Surrogate-model predictions

According to ML-estimated HSE06, B on Si's site next to Na on Si's site in β-Si3N4 in P63/m (remark: shallow levels aren't counted) has an acceptor level (0/-) above Ev of 1.12 eV. According to surrogate HSE06, a Ge-on-Si substitution neighboring a vanadium-on-C substitution in 4H-carborundum (remark: shallow levels aren't counted) has an acceptor level (0/-) above Ev of 2.69 eV. According to ML-estimated HSE06, a Sc-on-Hf substitution neighboring a Si-on-O substitution in monoclinic hafnium(IV) oxide in P2_1/c has a pairing energy for EF at midgap (energy released on pairing) of 1.35 eV. At the estimated HSE06 level, a Fe-on-Al substitution neighboring a Na-on-Al substitution in aluminium nitride (AlN) shows a pairing energy for EF at the VBM (energy released on pairing) of 0.12 eV. According to estimated HSE06, diffusion of interstitial Sb in monoclinic zirconium(IV) oxide (charge state +3) has a migration barrier of 2.35 eV. At the estimated HSE06 level, a vanadium interstitial neighboring a vanadium interstitial in elemental silicon (Si) (remark: shallow levels aren't counted) shows a double donor level (2+/+) above Ev of 0.42 eV. At the ML-estimated HSE06 level, a Nb-on-La substitution neighboring a Re-on-La substitution in hexagonal lanthanum sesquioxide in P-3m1 shows a pairing energy for Nb_La[+] + Re_La[+] → (Nb_La–Re_La)[2+] (energy released on pairing) of 0.56 eV. At the estimated HSE06 level, a substitutional S atom neighboring a Na interstitial in germanium (Ge) (remark: shallow levels aren't counted) shows a transition level (+/-) above Ev of 0.72 eV. At the ML-estimated HSE06 level, a Te-on-O substitution neighboring a N interstitial in α-aluminum(III) oxide shows a pairing energy for Te_O[3+] + N_i[2+] → (Te_O–N_i)[5+] (energy released on pairing) of -0.56 eV. At the estimated HSE06 level, a K-on-Ga substitution neighboring a Li interstitial in gallium mononitride (GaN) shows a pairing energy for neutral defects (energy released on pairing) of 3.08 eV. According to estimated HSE06, a Cl-on-S substitution neighboring a Mn-on-Mo substitution in 2H-moly disulfide in P6_3/mmc (remark: shallow levels aren't counted) has an acceptor level (0/-) above Ev of 1.34 eV. At the ML-predicted HSE06 level, a Cd-on-Ga substitution neighboring a Sr-on-Zn substitution in indium gallium zinc oxide (InGaZnO4) in P2/m (an ordered alloy) shows a pairing energy for Cd_Ga[0] + Sr_Zn[0] → (Cd_Ga–Sr_Zn)[0] (energy released on pairing) of 0.12 eV. According to ML-estimated HSE06, a F-on-O substitution neighboring a P-on-Mg substitution in magnesium monoxide (MgO) has a pairing energy for F_O[+] + P_Mg[+] → (F_O–P_Mg)[2+] (energy released on pairing) of 0.13 eV. According to estimated r²SCAN, vacancy-assisted diffusion of substitutional N on Te sites in cadmium(II) telluride (CdTe) (charge state +3) has a migration barrier of 1.22 eV. At the surrogate HSE06 level, vacancy-assisted diffusion of substitutional Ti on Y sites in rhombohedral yttrium oxide fluoride (charge state -2) shows a migration barrier of 3.09 eV. According to ML-estimated HSE06, a Li-on-B substitution neighboring a Cu interstitial in zinc-blende boron monoarsenide (remark: shallow levels aren't counted) has a donor level (+/0) above Ev of 0.09 eV. At the ML-estimated HSE06 level, a Hf-on-In substitution neighboring a Nb-on-In substitution in cubic diindium trioxide shows a pairing energy for Hf_In[+] + Nb_In[2+] → (Hf_In–Nb_In)[3+] (energy released on pairing) of -0.57 eV. At the ML-estimated HSE06 level, Sb on In's site next to a vacancy of In in zinc-blende InP in F-43m shows a pairing energy for Sb_In[2+] + Va_In[-] → (Sb_In–Va_In)[+] (energy released on pairing) of 0.94 eV. At the ML-predicted HSE06 level, an O-on-N substitution neighboring a Se-on-N substitution in c-boron nitride shows a pairing energy for O_N[+] + Se_N[+] → (O_N–Se_N)[2+] (energy released on pairing) of -0.77 eV. At the surrogate r²SCAN level, diffusion of interstitial Ta in wurtzite beryllium monoxide (charge state +2) shows a migration barrier of 1.75 eV. According to estimated HSE06, a Lu-on-Ga substitution neighboring a Ga self-interstitial in gallium monoarsenide (GaAs) has a pairing energy for EF at the VBM (energy released on pairing) of 0.39 eV. According to estimated HSE06, Re on Hf's site next to Sc on Si's site in HfSiO4 in I41/amd has a pairing energy for EF at the VBM (energy released on pairing) of 0.27 eV. At the estimated HSE06 level, a Mg-on-Zr substitution neighboring a Si self-interstitial in zircon (ZrSiO4) shows a pairing energy for Mg_Zr[-] + Si_i[4+] → (Mg_Zr–Si_i)[3+] (energy released on pairing) of 3.39 eV. According to ML-HSE06, a S-on-O substitution neighboring a Ni interstitial in zinc monoxide (ZnO) has a pairing energy for EF at midgap (energy released on pairing) of 0.15 eV.